Estimated by a model fitted to DFT

We ran surrogate HSE06 on As on In's site next to interstitial K in zinc-blende InP in F-43m (remark: shallow levels aren't counted) and found that its transition level above valence band (+3/+2) is 0.22 eV.

When the F-Ti pair (FSi–TiSi) in 4H-silicon carbide in P6_3mc is calculated with surrogate HSE06, the binding energy (positive if they attract) (between neutral defects) is 0.9 eV.

We ran ML-r2SCAN on Si diffusing interstitially in SnO2 (stannic oxide) in P4_2/mnm (rutile, neutral charge state) and found that its migration barrier is 0.96 eV.

When the La-vacancy pair (LaZn–VIn) in InGaZnO4 (IGZO) in P2/m (modeled as an ordered alloy) is calculated with surrogate HSE06, the binding energy (positive if they attract) (La_Zn(+1) + v_In(-3) → La_Zn–v_In(-2)) is 1.34 eV.

We ran ML-predicted HSE06 on the O-Sr pair (OHf–SrSi) in HfSiO4 (hafnium orthosilicate) in I4_1/amd and found that its binding energy (positive if they attract) (O_Hf(0) + Sr_Si(0) → O_Hf–Sr_Si(0)) is 2.91 eV.

When the W-Co pair (W_La–Co_i) in A-type lanthanum(III) oxide is calculated with estimated HSE06 (remark: shallow levels aren't counted), the transition level below conduction band (-1/-2) is 0.8 eV.

When Re migration by the vacancy mechanism in GaSb in F-43m (zinc-blende, on Ga's site, paired with a vacancy of Ga, charge +1) is calculated with surrogate r2SCAN, the migration barrier is 1.88 eV.

We ran ML-predicted HSE06 on Na on In's site next to P on O's site in bixbyite In2O3 in Ia-3 and found that its binding energy (positive if they attract) (Na_In(-1) + P_O(+5) → Na_In–P_O(+4)) is 4.85 eV.